According to ML-r2SCAN with HSE06 band edges, the Os/ZnO(000-1) metal-semiconductor junction (remark: this method failed a lab check) has a φ_Bp of 2.28 eV.
According to ML-r2SCAN with HSE06 band edges, TaSn2 on InAs(001) (remark: this method failed a lab check) has a φ_Bp of 0.62 eV.
At the ML-r2SCAN with HSE06 band edges level, the PdTe/Si(110) metal-semiconductor junction (remark: this method failed a lab check) shows a φ_Bp of 0.51 eV.
According to ML-r2SCAN with HSE06 band edges, the CrSi/Si(111) metal-semiconductor junction (remark: this method failed a lab check) has a φ_Bp of 0.60 eV.
According to ML-r2SCAN with HSE06 band edges, the VPt3/CdTe(110) metal-semiconductor junction (remark: this method failed a lab check) has a φ_Bp of 1.10 eV.
At the ML-r2SCAN with HSE06 band edges level, the HfW2/Si(100) metal-semiconductor junction, with segregated Ga (remark: this method failed a lab check) shows a φ_Bp of 0.71 eV.
According to ML-r2SCAN with HSE06 band edges, the Hf2Ni/Ge(111) metal-semiconductor junction (remark: this method failed a lab check) has a φ_Bp of 0.15 eV.
According to ML-r2SCAN with HSE06 band edges, the Ca2N/Si(110) metal-semiconductor junction (remark: this method failed a lab check) has a φ_Bp of 0.57 eV.
At the ML-r2SCAN with HSE06 band edges level, the ScB12/AlN(000-1) metal-semiconductor junction (remark: this method failed a lab check) shows a φ_Bp of 4.19 eV.
At the ML-r2SCAN with HSE06 band edges level, the NbRh3/InGaAs2(001) metal-semiconductor junction (remark: this method failed a lab check) shows a φ_Bp of 0.47 eV.
At the ML-r2SCAN with HSE06 band edges level, the Zr2Ga/SiGe(100) metal-semiconductor junction (remark: this method failed a lab check) shows a φ_Bp of 0.56 eV.
According to ML-r2SCAN with HSE06 band edges, the NbCrN/GaN(10-10) metal-semiconductor junction (remark: this method failed a lab check) has a φ_Bp of 2.34 eV.
At the ML-r2SCAN with HSE06 band edges level, ZrGe on AlN(0001) (remark: this method failed a lab check) shows a φ_Bp of 3.20 eV.
According to ML-r2SCAN with HSE06 band edges, the OsB2/ZnTe(110) metal-semiconductor junction (remark: this method failed a lab check) has a φ_Bp of 1.04 eV.
According to ML-r2SCAN with HSE06 band edges, VB2 on AlN(0001) (remark: this method failed a lab check) has a φ_Bp of 2.81 eV.
According to ML-r2SCAN with HSE06 band edges, the Zr3In/c-BN(001) metal-semiconductor junction (remark: this method failed a lab check) has a φ_Bp of 2.61 eV.